Task: estimate the ML-RPBE result for tetragonal GeP2MoO10 (001) (P4/n, no. 85).
Answer: O adsorption energy (RPBE) 3.75 eV

Q: What does ML-r2SCAN give for tetragonal calcium oxide CaO (101) (I4/mcm, no. 140)?
A: The ionization potential (IP) is 4.16 eV.

Q: What does ML-HSE06 give for Sr_Ag in tetragonal Ag2MgGeO4 (I-4, no. 82) (remark: further charges may be stable)?
A: The donor level (+/0) above Ev is 1.93 eV.

Q: What does ML-r2SCAN give for Co0.68Sc0.32 metallic glass (2.301 g/cm3) (remark: a learned potential made the glass)?
A: The static dielectric constant ε0 is 15.1.